Rough figures, taken from calculations and perturbed at random

[approximate DFT-HSE06] zinc oxide, complex formed by Li substituting for Zn and F substituting for O (remark: Li_Zn probably holds its hole too weakly here): binding energy (positive = bound) for F_O^{+} + Li_Zn^{-} ⇌ (F_O-Li_Zn)^{0} = 0.99 eV
[approximate DFT-HSE06] m-hafnium oxide, complex formed by the N interstitial and the H interstitial (remark: H_i–N_i can rearrange into a lower defect; N_i can rearrange into a lower defect): binding energy (positive = bound) for H_i^{+} + N_i^{3+} ⇌ (H_i-N_i)^{4+} = 0.14 eV
[approximate DFT-HSE06] boron nitride (space group No. 216), complex formed by S substituting for N and S substituting for N: binding energy (positive = bound) for S_N^{+} + S_N^{+} + 2 e⁻ ⇌ (S_N-S_N)^{0} = 0.37 eV
[approximate DFT-HSE06] silicon, complex formed by substitutional Zn and substitutional Ga: binding energy (positive = bound) for Ga_Si^{-} + Zn_Si^{0} ⇌ (Ga_Si-Zn_Si)^{-} = 0.48 eV
[approximate DFT-HSE06] cubic scandium oxide (space group No. 206), complex formed by an O vacancy and Si substituting for Sc: binding energy (positive = bound) for Fermi level at the host's own trapped hole's level = 0.69 eV
[approximate DFT-HSE06] germanium, complex formed by substitutional N and substitutional C: binding energy (positive = bound) for C_Ge^{0} + N_Ge^{-} + e⁻ ⇌ (C_Ge-N_Ge)^{2-} = 0.72 eV
[approximate DFT-HSE06] cubic Y2O3 (space group Ia-3), F on O's site next to F on O's site: binding energy (positive = bound) for Fermi level at the host's own trapped hole's level = 0.38 eV
[approximate DFT-HSE06] aluminum nitride, complex formed by Zn substituting for Al and Y substituting for Al: binding energy (positive = bound) for Y_Al^{0} + Zn_Al^{0} ⇌ (Y_Al-Zn_Al)^{0} = -0.04 eV
[approximate DFT-HSE06] indium phosphide, complex formed by Si substituting for In and N substituting for P: binding energy (positive = bound) for neutral pair from neutral constituents = -0.39 eV
[approximate DFT-HSE06] gallium nitride, complex formed by the H interstitial and P substituting for N: binding energy (positive = bound) for P_N^{0} + H_i^{+} ⇌ (P_N-H_i)^{+} = -0.05 eV
[approximate DFT-HSE06] HZO (space group No. 7), complex formed by Y substituting for Zr and W substituting for Hf, ordered alloy: binding energy (positive = bound) for W_Hf^{-} + Y_Zr^{-} ⇌ (W_Hf-Y_Zr)^{2-} = -0.01 eV
[approximate DFT-HSE06] cubic boron arsenide, complex formed by Si substituting for As and Be substituting for B: binding energy (positive = bound) for E_F at the CBM = -1.41 eV
[approximate DFT-HSE06] m-zirconia, complex formed by Sc substituting for Zr and N substituting for O (remark: N_O–Sc_Zr(0) is lower with its parts further apart): binding energy (positive = bound) for neutral pair from neutral constituents = 1.81 eV
[approximate DFT-HSE06] alpha-quartz silica (space group No. 154), complex formed by P substituting for Si and Hf substituting for Si: binding energy (positive = bound) for neutral pair from neutral constituents = 0.19 eV
[approximate DFT-HSE06] 4H-SiC (space group P63mc), Ge on Si's site next to a vacancy of C: binding energy (positive = bound) for neutral pair from neutral constituents = 0.25 eV
[approximate DFT-HSE06] zinc-blende GaAs (space group F-43m), interstitial H next to interstitial H: binding energy (positive = bound) for neutral pair from neutral constituents = 2.38 eV